Estimates for ideal, clean interfaces

* tetragonal WSi2(101)/hexagonal CaAgP(10-10) junction: ML-predicted r2SCAN+rVV10 (remark: this method failed a lab check: work of separation) ideal work of separation (W_sep) 1.96 J m⁻²
* trigonal ZrTe2(0001)/D03 Fe3Si(111) junction: ML-predicted r2SCAN+rVV10 ideal work of separation (W_sep) 2.15 J m⁻²
* α-Pt2Si(112)/bcc Ta(110) junction: ML-predicted r2SCAN+rVV10 ideal work of separation (W_sep) 4.47 J m⁻²
* rhombohedral Sb(0001)/cubic DyH2(110) junction: ML-predicted r2SCAN+rVV10 ideal work of separation (W_sep) 0.72 J m⁻²
* C15 HfMo2(100)/cubic La(100) junction: ML-predicted r2SCAN+rVV10 ideal work of separation (W_sep) 3.58 J m⁻²
* TiAl(101) coating on PdSi(011) (MnP type): ML-predicted r2SCAN+rVV10 (remark: this method has passed no lab check, and failed one on pairs that react) separation work 2.96 J m⁻²
* tetragonal MgF2(110)/orthorhombic PdS2(001) junction: ML-predicted r2SCAN+rVV10 ideal work of separation (W_sep) 0.24 J m⁻²
* B2 VTc(111)/fluorite CaF2(111) junction: ML-predicted r2SCAN+rVV10 (remark: this method failed a lab check: work of separation) ideal work of separation (W_sep) 0.74 J m⁻²
* B2 PrMg(100)/tetragonal Cu2CdSiTe4(001) junction: ML-predicted r2SCAN+rVV10 (remark: this method failed a lab check: work of separation) ideal work of separation (W_sep) 2.23 J m⁻²
* P4/mmm CuAu(110) on I4/mmm MoSi2(110): ML-predicted r2SCAN+rVV10 ideal work of separation (W_sep) 3.05 J m⁻²
* orthorhombic IrGe(001)/L12 VIr3(100) junction: ML-predicted r2SCAN+rVV10 ideal work of separation (W_sep) 4.46 J m⁻²
* rhombohedral LaCuO3(11-20)/hexagonal YB2(11-20) junction: ML-predicted r2SCAN+rVV10 ideal work of separation (W_sep) 4.52 J m⁻²
* β′-NbRu(110)/hexagonal MoTe2(0001) junction: ML-predicted r2SCAN+rVV10 (remark: this method failed a lab check: work of separation) ideal work of separation (W_sep) 1.53 J m⁻²
* rhombohedral Sb(0001)/trigonal HfS2(0001) junction: ML-predicted r2SCAN+rVV10 (remark: this method failed a lab check: work of separation) ideal work of separation (W_sep) 0.3 J m⁻²
* P6/mmm LaGa2(10-11) on R-3m PtCoO2(01-12): ML-predicted r2SCAN+rVV10 ideal work of separation (W_sep) 2.21 J m⁻²
* hexagonal Ti2AlC(0001)/orthorhombic Mo2C(010) junction: ML-predicted r2SCAN+rVV10 ideal work of separation (W_sep) 4.83 J m⁻²
* cubic KTaO3(110)/cubic CoCr2O4(100) junction: ML-predicted r2SCAN+rVV10 ideal work of separation (W_sep) 2.33 J m⁻²
* tetragonal Fe2B(001)/hexagonal Yb3Si5(10-11) junction: ML-predicted r2SCAN+rVV10 ideal work of separation (W_sep) 3.15 J m⁻²
* Pmmn RuB2(001) on P3121 Te(10-10): ML-predicted r2SCAN+rVV10 (remark: this method failed a lab check: work of separation) ideal work of separation (W_sep) 2.08 J m⁻²
* hexagonal Ho(0001)/cubic ZrB12(100) junction: ML-predicted r2SCAN+rVV10 ideal work of separation (W_sep) 4.13 J m⁻²
* I41/amd Sn(100) on P6/mmm LaZn5(11-21): ML-predicted r2SCAN+rVV10 ideal work of separation (W_sep) 1.75 J m⁻²
* Fm-3m HoS(100) on I4/mmm Pt2Si(112): ML-predicted r2SCAN+rVV10 ideal work of separation (W_sep) 2.05 J m⁻²
* cubic CoGa(110)/anti-ThCr2Si2-type La2BiO2(101) junction: ML-predicted r2SCAN+rVV10 ideal work of separation (W_sep) 1.54 J m⁻²
* cubic ZrC(100)/cubic SrMg(100) junction: ML-predicted r2SCAN+rVV10 ideal work of separation (W_sep) 1.59 J m⁻²